C14H11N3O2 (P-1) | ML-r2SCAN+rVV10 | effective mass of electrons: 6.7 mₑ
C8H2Cl5N (P21/m) | ML-r2SCAN+rVV10 | effective mass of electrons: 3.7 mₑ